- CaYbAsBr [#160], (0001) slab: ML-r2SCAN+rVV10 electron work function 3.68 eV
- TiV3Se8 [R-3m], (11-20) surface: ML-r2SCAN+rVV10 electron work function 5.52 eV
- LiHf2B6 [P6/mmm], (11-21) surface: ML-r2SCAN electron work function 4.11 eV
- FeNiAl2 [#225], (110) slab: ML-r2SCAN electron work function 4.77 eV
- LaIrSn2 [#71], (110) slab: ML-r2SCAN electron work function 3.63 eV
- ZnGa [#62], (101) slab: ML-RPBE electron work function 3.99 eV
- La3MoAs5 [#100], (100) slab: ML-r2SCAN+rVV10 electron work function 3.49 eV
- Ce3Ir2 [#148], (11-26) slab: ML-PBEsol electron work function 3.00 eV